Estimates for ideal, clean interfaces

crystal & method & work of separation [J/m²] \\
\hline
TiRe (100) [Pm-3m]/Mo₂GaC (0001) [P6₃/mmc] & ML-r2SCAN+rVV10 & 5.93 \\
CaMg₂N₂ (0001) [P-3m1]/Ba₂In₂O₅ (100) [Ima2] & ML-r2SCAN+rVV10 & 1.53 \\
YB₆ (111) [Pm-3m]/Fe₃Al (110) [Fm-3m] & ML-r2SCAN+rVV10 & 2.88 \\
Mg₃NF₃ (100) [Pm-3m]/InSe (0001) [P6₃/mmc] & ML-r2SCAN+rVV10 & 0.29 \\